Machine-learning estimates, not calculations

wurtzite ZnO, nearest-neighbor pair of a La_Zn substitution and substitutional Cl on the O sublattice | ML-predicted HSE06 | binding energy (positive if they attract) (Fermi level at mid-gap): -0.58 eV
α-quartz SiO2, Be_Si substitutional defect adjacent to Sr on the Si sublattice | surrogate HSE06 | reaction energy gain for Be_Si(0) + Sr_Si(0) → Be_Si–Sr_Si(0): 3.61 eV
tetragonal SrTiO3 (space group I4/mcm), Ga_O-W_Ti complex | surrogate HSE06 | binding energy (positive if they attract) (between neutral defects): 1.35 eV
monoclinic HfO2 (space group P21/c), Y replacing a Hf atom next to a N atom at an interstitial site | ML-HSE06 | binding energy evaluated at the conduction band's bottom: -0.35 eV
rhombohedral LaAlO3, Ge on Al's site next to Sr on La's site | surrogate HSE06 | binding energy (attraction positive) for Ge_Al(0) + Sr_La(-1) → Ge_Al–Sr_La(-1): -0.01 eV
4H-SiC, Pt substituting for Si paired with one C atom in an interstitial position at nearest-neighbour distance | ML-predicted HSE06 | binding energy (positive if they attract) (between neutral defects): 2.76 eV
C (space group Fd-3m), Sb occupying one C site as a nearest neighbour of the C vacancy | ML-predicted HSE06 | neutral binding energy: 12.13 eV
zinc-blende GaAs, interstitial H next to interstitial Mn | surrogate HSE06 | complex binding energy for total charge +2: 0.24 eV
c-In2O3, single F atom replacing O next to Cu occupying one In site | surrogate HSE06 | binding energy (positive if they attract) (between neutral defects): 2.16 eV
hafnon, HfSiO4, nearest-neighbor pair of an extra, interstitial K atom and In at a Hf site | estimated HSE06 | neutral complex dissociation energy: 7.1 eV
sinoite (Si2N2O), single Ag atom replacing Si directly beside a vacancy left by a missing O atom | ML-estimated HSE06 | binding energy (positive if they attract) (Fermi level at the conduction band's bottom): 0.62 eV
zinc-blende ZnS, substitutional Nb on the Zn site as a nearest neighbour of Cl at a site normally held by S | ML-predicted HSE06 | neutral binding energy: 1.23 eV
Ge-I, K atom at an interstitial site beside a P_Ge substitution | ML-HSE06 | reaction energy gain for P_Ge(+1) + K_i(+1) → P_Ge–K_i(+2): -0.29 eV
c-Si, bismuth in place of one silicon atom paired with hafnium at a silicon site | ML-estimated HSE06 | binding energy (positive if they attract) (Bi_Si(+1) + Hf_Si(0) → Bi_Si–Hf_Si(+1)): 0.13 eV
wurtzite GaN (space group P63mc), Ge substituting for Ga with interstitial Ga as its nearest neighbour | surrogate HSE06 | binding energy (Fermi level at the conduction band's bottom): 0.37 eV
zinc-blende SiGe (space group F-43m), La_Si-Cr_i pair, an ordered alloy | ML-estimated HSE06 | binding energy (positive if they attract) (La_Si(-1) + Cr_i(0) → La_Si–Cr_i(-1)): 0.46 eV
zinc-blende InP, Ga on P's site next to Se on P's site | ML-predicted HSE06 | binding energy of the complex formed via Ga_P(+1) + Se_P(+1) → Ga_P–Se_P(+2): -0.09 eV
β-Ga2O3 (space group C2/m), Na replacing a Ga atom next to Y in place of one Ga atom | estimated HSE06 | reaction energy gain for Na_Ga(-1) + Y_Ga(0) → Na_Ga–Y_Ga(-1): 0.15 eV
α-Al2O3, V_O-Ni_i complex | ML-predicted HSE06 | binding energy of the +1 complex: 1.8 eV
monoclinic ZrO2 (space group P21/c), nearest-neighbor pair of Te on the O site and Nb replacing a Zr atom | ML-HSE06 | defect-pair binding energy for Nb_Zr(+1) + Te_O(+6) → Nb_Zr–Te_O(+7): -0.65 eV
rutile SnO2, Ta on Sn's site next to interstitial Fe | estimated HSE06 | binding energy for all-neutral constituents: 0.17 eV
zinc-blende GaP, nearest-neighbour pair of the Al-on-Ga substitution and the C_Ga substitutional defect | ML-estimated HSE06 | binding energy (positive if they attract) (Al_Ga(0) + C_Ga(-1) → Al_Ga–C_Ga(-1)): 0.16 eV
bulk 2H-MoS2, Ti at a site normally held by Mo next to an extra Cl atom between lattice sites | ML-predicted HSE06 | binding energy for all-neutral constituents: 1.81 eV
ceria (CeO2) (space group Fm-3m), single Co interstitial adjacent to the Zr_Ce substitutional defect | surrogate HSE06 | binding energy at E_F = mid-gap: 0.54 eV